ML-DFT (r2SCAN) gives Ho2VO4(AsO4) in I-4m2 an electronic permittivity by r2SCAN of 3.71.